PtSn contact on N-terminated diamond (110)
functional: ML-r²SCAN with HSE06 band edges
remark: this method failed a lab check
φBn: 2.2 eV